formula	symmetry	functional	electronic dielectric constant
thallium bismuth tin oxide (Tl2Bi2SnO6)	P-3, trigonal	ML-r²SCAN and r²SCAN+rVV10	5.2